amorphous Al63As37 oxynitride with 21% N
functional: ML-r²SCAN
remark: a learned potential made the glass
estimated electronic band gap taking tail states into account: 2.96 eV

ScAlP₂ (scandium aluminum phosphide) (space group P-4m2), P_Al defect
functional: ML-HSE06
remark: further charges may be stable
(0/-1) charge transition level above the VBM: 2.02 eV

ScPtSb (scandium platinum antimonide) (space group F-43m), Hᵢ defect, in the growth limit that most favours this defect
functional: ML-r2SCAN with HSE06 band edges
remark: further charges may be stable
formation energy (E_F = E_g/2): 1.71 eV

CoPt gate electrode on a-HfO₂
functional: ML-r²SCAN
remark: a learned potential made the glass
unrelaxed work of separation: 1.79 J m-2

Y-Pt-Bi compound YPt₂Bi₂ (space group Immm)
functional: ML-r²SCAN
bulk modulus B_0: 90 GPa

amorphous SiO₂/HfO₂ gate stack with 75% In–25% C oxide dipole layer
functional: ML-r²SCAN
remark: a learned potential made the glass; this method failed a lab check; the HfO2 is largely crystalline
threshold voltage shift ΔV_th: -0.155 V

Ni2Pd8Cu (space group C2/m), (021) surface
functional: ML-r²SCAN
WF: 4.77 eV

MgGa2SnN4 (space group Pmn21)
functional: ML-r2SCAN+rVV10
shear modulus: 86 GPa

I4/mcm Ta₅Si₃(110)/Cm AlGa₃N₄(010) [wurtzite (11-20)] contact
functional: ML-r2SCAN+rVV10 with HSE06 band edges
remark: this method failed a lab check
electron barrier height: 1.31 eV

Fd-3m HfW₂(110)/P6₃22 CaTa₄O₁₁(11-20) contact
functional: ML-r2SCAN+rVV10 with HSE06 band edges
remark: this method failed a lab check
electron barrier height: 0.91 eV

BiBrF2 (space group Fmm2)
functional: ML-HSE06
estimated band gap E_g: 4.05 eV

Sc(0001)/ZrO₂(001) (baddeleyite type)
functional: ML-r2SCAN+rVV10 with HSE06 band edges
electron barrier height: 0.72 eV

ScTe₃ (scandium telluride) (space group P4/mmm), (210) surface
functional: ML-r2SCAN+rVV10
WF: 4.96 eV

In₀.₈₁₂₅Ga₀.₁₈₇₅As/InAs on InP(001)
functional: ML-HSE06 + spin-orbit coupling
remark: this method failed a lab check
valence band step from InAs to In₀.₈₁₂₅Ga₀.₁₈₇₅As: -0.05 eV

Hf-Co-Cu compound Hf₃Co₂Cu₃ (space group P-62m), (11-21) surface
functional: ML-PBEsol
WF: 4.14 eV

Zn(0001) on SnO(001) (litharge structure)
functional: ML-r2SCAN+rVV10
remark: this method failed a lab check
ideal work of separation (W_sep): 0.51 J m-2

GeK₄Se₆Sn (space group P1), Ge_K defect, in the growth limit that most favours this defect
functional: ML-r2SCAN+rVV10 with HSE06 band edges
remark: further charges may be stable
formation energy (E_F = E_g/2): 1.11 eV

W(110)/wurtzite-structured GaN(11−20)
functional: ML-r2SCAN+rVV10
remark: this method failed a lab check
ideal work of separation (W_sep): 2.91 J m-2

HfIn₂O₄ (hafnium indium oxide) (space group P2/c)
functional: ML-r2SCAN+U
effective hole mass: 1.34 m0

P63/mmc NbSe2(0001) on P41212 SiO2(101)
functional: ML-r2SCAN+rVV10
remark: this method failed a lab check
separation work: 0.75 J m-2

Pt-V-Al compound Pt₂VAl (space group P4/mmm)
functional: ML-r²SCAN
bulk modulus B_0: 207 GPa

monolayer ZrS3 on TaN(110)
functional: ML-r2SCAN+rVV10
unrelaxed work of separation W_sep: 4.91 J m-2

Rb5Eu7Mg7AuBr32 (space group I41/a)
functional: ML-r2SCAN+rVV10
E_f: -1.98 eV atom⁻¹

Pm-3m ScAl₃(111)/F-43m SiC(110) junction
functional: ML-r2SCAN+rVV10
remark: this method failed a lab check
separation work: 2.89 J m-2

AgNi2AlS4 (space group I-42m), Al vacancy, in the growth that favours it most
functional: ML-r2SCAN with HSE06 band edges
remark: further charges may be stable
formation energy (E_F = E_g/2): 1.81 eV

As₂CsH₂O₈Sc (space group P2₁/c)
functional: ML-r2SCAN+U, with HSE06's ε∞
total (electronic + ionic) dielectric constant: 7.9

amorphous Y₁₇Al₁₆.₆Si₇.₉O₄₃.₃N₁₅.₂
functional: an ML model of a learned potential
volumetric mass density: 3.99 g/cm^3

RhGaSi (rhodium gallium silicide) (space group F-43m), (111) surface
functional: ML-BEEF-vdW, on RPBE's structures
BEEF-vdW hydrogen adsorption energy E_ads: -0.16 eV

Ti3SnTe6 (space group R-3), Ti and Sn on each other's sites, charge: 0
functional: ML-r2SCAN+rVV10
total energy change on exchanging the positions of two nearby atoms: 1.05 eV

R-3m PtCoO₂(11-20)/Fm-3m CrN(100) contact
functional: ML-r2SCAN+rVV10 with HSE06 band edges
remark: this method failed a lab check
electron barrier height: 0.61 eV

Ra₂ScNpO₆ (radium scandium neptunium oxide) (space group Fm-3m)
functional: ML-r²SCAN
average lattice thermal conductivity κ_L at 300 K without isotope scattering (Boltzmann transport equation, r2SCAN): 5.6 W/mK

Gd3Ga5Se16O43 (space group P2/m), (102) surface, from the bulk band edges
functional: ML-HSE06
E_vac − E_VBM: 7.46 eV